Surrogate-model predictions

GaAs (F-43m, #216), palladium diffusing interstitially, zinc-blende, net charge 0 by estimated HSE06 => migration barrier 0.38 eV
SiC (P6₃mc, #186), oxygen diffusing interstitially, 4H, doubly positive by estimated r²SCAN => migration barrier 2.94 eV
Rh (Fm-3m, #225), diffusion of the Pd_{Rh}-V_{Rh} complex, fcc by ML-r²SCAN => migration barrier 1.82 eV
ZnO (P6₃mc, #186), diffusion of the Ti_{Zn}-V_{Zn} complex, wurtzite, doubly negative by estimated r²SCAN => migration barrier 1.51 eV